Surrogate-model predictions

m-HfO2, potassium-barium pair (K(i)–Ba(Hf)) by ML-predicted HSE06 (remark: shallow levels aren't counted) → transition level ε(+/-) measured from the VBM 1.39 eV
wurtzite BeO in P63mc, Mg on Be's site next to Sb on Be's site by ML-estimated HSE06 (remark: shallow levels aren't counted) → transition level ε(-/3-) measured from the VBM 8.77 eV
bixbyite In2O3 in Ia-3, #206, yttrium-silver pair (YIn–AgIn) by estimated HSE06 (remark: shallow levels aren't counted) → transition level ε(+/0) measured from the VBM 0.55 eV
Si2N2O in Cmc21, interstitial Cl next to interstitial Mn by ML-predicted HSE06 (remark: shallow levels aren't counted) → transition level ε(0/-) measured from the VBM 4.79 eV
alpha-quartz SiO2, copper-carbon pair (Cu(i)–C(i)) by ML-estimated HSE06 (remark: shallow levels aren't counted) → transition level ε(0/-) measured from the VBM 4.89 eV
ordered Hf0.5Zr0.5O2 in Pc, #7, potassium-zinc pair (K(i)–Zn(Zr)), an ordered alloy by surrogate HSE06 (remark: shallow levels aren't counted) → transition level ε(2+/+) measured from the VBM 0.44 eV
alpha-Al2O3 in R-3c, Ga on Al's site next to Sn on Al's site by ML-HSE06 (remark: shallow levels aren't counted) → transition level ε(-/3-) measured from the VBM 7.68 eV